Estimates, from a fitted model

Table. ML-estimated bulk modulus [gigapascals].
Gd2Al2SeO9, 135
TlOs2O6, 160
Ga0.45LaMn0.55O3, 161
CoTlTe2, 37.8
BaNi2As1.81P0.19, 67
CeTiO4, 190
Mg2Re2SiNi3, 171
CsBr3, 7.3